Machine-learning estimates, not calculations

According to ML-HSE06, Na on Si's site next to interstitial H in β-Si3N4 has a fixed-charge binding energy (q = -1) of 2.58 eV.
According to estimated HSE06, the Hf_Sn-P_O pair in rutile SnO2 has a neutral binding energy of -0.09 eV.
At the ML-predicted HSE06 level, a nearest-neighbor pair of Sr substituting for Hf and a Cd_Hf substitution in monoclinic HfO2 shows a reaction energy gain for Cd_Hf(0) + Sr_Hf(+1) → Cd_Hf–Sr_Hf(+1) of 0.86 eV.
According to ML-HSE06, the first-neighbour pair formed by Hf substituting for Zr and P at a site normally held by Zr in monoclinic ZrO2 in P21/c has a binding energy when E_F lies at mid-gap of 0.05 eV.
At the ML-estimated HSE06 level, substitutional Na on the Al site and Mn occupying one Al site on neighbouring sites in wurtzite AlN shows an energy lowering upon pairing, Mn_Al(+1) + Na_Al(0) → Mn_Al–Na_Al(+1) of 1.1 eV.
At the estimated HSE06 level, carbon replacing a calcium atom paired with a copper atom at an interstitial site in fluorite CaF2 shows a binding energy of the neutral pair of 3.53 eV.
At the ML-estimated HSE06 level, a complex of Ag replacing a Sn atom and a vacant Sn site in alpha-SnO shows a charge-neutral pair binding energy of 1.07 eV.
According to ML-predicted HSE06, a single Li atom replacing Al immediately neighbouring a single Li atom replacing Al in α-Al2O3 in R-3c has a binding energy (positive if they attract) (Li_Al(-1) + Li_Al(-1) → Li_Al–Li_Al(-2)) of 0.5 eV.
At the ML-HSE06 level, the Be_In-F_i complex in zinc-blende InP shows a binding energy (positive if they attract) (Be_In(-1) + F_i(+1) → Be_In–F_i(0)) of 0.89 eV.
According to estimated HSE06, Pt on Si's site next to interstitial Co in silicon has a complex binding energy, Pt_Si(0) + Co_i(+1) → Pt_Si–Co_i(+1) of 0.63 eV.
According to surrogate HSE06, gallium on the nitrogen site paired with a copper interstitial in cubic BN has a pair binding energy (Ga_N(+1) + Cu_i(+1) → Ga_N–Cu_i(+2)) of 0.54 eV.
At the estimated HSE06 level, an interstitial O atom as a nearest neighbour of an extra Co atom between lattice sites in zinc-blende AlAs in F-43m shows a binding energy (positive if they attract) (Co_i(0) + O_i(0) → Co_i–O_i(0)) of 0.27 eV.
According to ML-HSE06, the Sc_C-Ti_Si pair in 4H-SiC in P63mc has a complex binding energy, Sc_C(0) + Ti_Si(0) → Sc_C–Ti_Si(0) of 0.91 eV.
At the ML-predicted HSE06 level, substitutional Lu on the Si site directly beside a single O vacancy in orthorhombic Si2N2O shows a complex binding energy, Lu_Si(-1) + v_O(+2) → Lu_Si–v_O(+1) of 3.83 eV.
According to estimated HSE06, the first-neighbour pair formed by an extra F atom between lattice sites and Sn substituting for Ga in wurtzite GaN in P63mc has a binding energy (Fermi level at the valence band's top) of -0.59 eV.
According to surrogate HSE06, a complex of In substituting for Hf and Zn on the Zr sublattice at nearest-neighbour separation in HfZrO4 in Pc (an ordered alloy) has a binding energy (positive if they attract) (In_Hf(-1) + Zn_Zr(0) → In_Hf–Zn_Zr(-1)) of 0.48 eV.
At the ML-predicted HSE06 level, the B_Be-Cu_Be pair in wurtzite BeO shows a binding energy of the 0 complex of 1.03 eV.
At the ML-predicted HSE06 level, the Al_Sc-Na_Sc pair in bixbyite Sc2O3 shows an association energy for Al_Sc(+1) + Na_Sc(0) → Al_Sc–Na_Sc(+1) of 0.89 eV.
At the ML-HSE06 level, the Ag_Ga-Ca_Ga pair in β-Ga2O3 shows an energy gain upon Ag_Ga(+1) + Ca_Ga(0) → Ag_Ga–Ca_Ga(+1) of 0.54 eV.
According to surrogate HSE06, O on La's site next to interstitial Cu in hexagonal La2O3 in P-3m1 has a pair binding energy (O_La(+1) + Cu_i(+2) → O_La–Cu_i(+3)) of 0.72 eV.
According to ML-HSE06, B substituting for Ti and a single P atom replacing O on neighbouring sites in tetragonal SrTiO3 in I4/mcm has a binding energy of the 0 complex of 1.43 eV.
At the ML-estimated HSE06 level, interstitial C beside Si on the Zn site in wurtzite ZnO in P63mc shows a reaction energy gain for Si_Zn(+2) + C_i(0) → Si_Zn–C_i(+2) of 0.3 eV.
At the ML-estimated HSE06 level, Li replacing a Mo atom beside a Br atom occupying a S site in 2H-MoS2 in P63/mmc shows a pair binding energy at total charge -2 of 1.7 eV.
According to ML-predicted HSE06, the Br_C-Mn_i complex in C in Fd-3m has a stabilization energy of the pair in Br_C(+1) + Mn_i(+1) → Br_C–Mn_i(+2) of 0.7 eV.
According to ML-predicted HSE06, a complex of Fe at a Si site and S in place of one O atom in zircon (ZrSiO4) has a pair binding energy for a Fermi level at mid-gap of 0.45 eV.
At the surrogate HSE06 level, B on the Ge sublattice and Si occupying one Ge site on neighbouring sites in rutile GeO2 shows a binding energy (positive if they attract) (Fermi level at mid-gap) of 0.07 eV.
According to ML-predicted HSE06, a complex of a C_Ge substitution and In in place of one Ge atom in SiGe, ordered as zinc blende (the real alloy is random) has a neutral binding energy of 0.28 eV.
According to estimated HSE06, P on Cu's site next to Si on O's site in cuprite (Cu2O) has a binding energy in the neutral charge state of 0.98 eV.
At the ML-HSE06 level, a vacant O site immediately neighbouring Si substituting for Ga in crystalline InGaZnO4, with Ga and Zn ordered in rows shows a binding energy (positive if they attract) (Si_Ga(+1) + v_O(0) → Si_Ga–v_O(+1)) of -0.43 eV.
According to ML-predicted HSE06, Ba on Si's site next to Sn on Si's site in α-quartz SiO2 has a stabilization energy of the pair in Ba_Si(0) + Sn_Si(0) → Ba_Si–Sn_Si(0) of 0.86 eV.
At the ML-HSE06 level, the Ca_In-Re_In pair in bixbyite In2O3 shows a pair binding energy (Ca_In(-1) + Re_In(+4) → Ca_In–Re_In(+3)) of 1.66 eV.
According to ML-estimated HSE06, Ta on the W sublattice and Al occupying one W site on neighbouring sites in 2H-WSe2 has a defect-pair binding energy for Al_W(-2) + Ta_W(-1) → Al_W–Ta_W(-3) of -0.89 eV.